LaScBaON glass (35.3 at.% La, 8.3 at.% Sc, 2.3 at.% Ba, 27.1 at.% O and 27.1 at.% N) by ML-r²SCAN with HSE06's shift (remark: a learned potential made the glass; this method failed a lab check) -> predicted E<sub>Tauc</sub> 2.66 eV
Se-In-Ge glass (14 at.% In and 14 at.% Ge, balance Se) by ML-r²SCAN with HSE06's shift (remark: a learned potential made the glass; this method failed a lab check) -> predicted E<sub>Tauc</sub> 1.50 eV
SiAlON glass (19.1 at.% Si, 18.3 at.% Al, 56.3 at.% O and 6.3 at.% N) by ML-r²SCAN with HSE06's shift (remark: a learned potential made the glass; this method failed a lab check) -> predicted E<sub>Tauc</sub> 5.94 eV
Lu-doped La<sub>2</sub>O<sub>3</sub> glass (3 cation % Lu) by ML-r²SCAN with HSE06's shift (remark: a learned potential made the glass; this method failed a lab check) -> predicted E<sub>Tauc</sub> 4.83 eV
amorphous Si86Sr9N5 oxide by ML-r²SCAN with HSE06's shift (remark: a learned potential made the glass; this method failed a lab check) -> predicted E<sub>Tauc</sub> 6.78 eV
amorphous Nb76Ta8Ga8Ti8 oxide by ML-r²SCAN with HSE06's shift (remark: a learned potential made the glass; this method failed a lab check) -> predicted E<sub>Tauc</sub> 4.18 eV
zirconium scandium silicon oxide glass (Zr<sub>0.41</sub>Sc<sub>0.32</sub>Si<sub>0.27</sub>O<sub>1.84</sub>) by ML-r²SCAN with HSE06's shift (remark: a learned potential made the glass; this method failed a lab check) -> predicted E<sub>Tauc</sub> 5.44 eV
Se-Ta-Sb-Te glass (25 at.% Ta, 22 at.% Sb and 4 at.% Te, balance Se) by ML-r²SCAN with HSE06's shift (remark: a learned potential made the glass; this method failed a lab check) -> predicted E<sub>Tauc</sub> 1.50 eV
AlSiON glass (19.9 at.% Al, 19.9 at.% Si, 40.9 at.% O and 19.2 at.% N) by ML-r²SCAN with HSE06's shift (remark: a learned potential made the glass; this method failed a lab check) -> predicted E<sub>Tauc</sub> 5.33 eV
S-Ge-Sb glass (34 at.% Ge and 24 at.% Sb, balance S) by ML-r²SCAN with HSE06's shift (remark: a learned potential made the glass; this method failed a lab check) -> predicted E<sub>Tauc</sub> 0.69 eV
Se-Te-Ca glass (16 at.% Te and 14 at.% Ca, balance Se) by ML-r²SCAN with HSE06's shift (remark: a learned potential made the glass; this method failed a lab check) -> predicted E<sub>Tauc</sub> 1.23 eV
Si-Se-S-Sb glass (30 at.% Se, 13 at.% S and 5 at.% Sb, balance Si) by ML-r²SCAN with HSE06's shift (remark: a learned potential made the glass; this method failed a lab check) -> predicted E<sub>Tauc</sub> 1.69 eV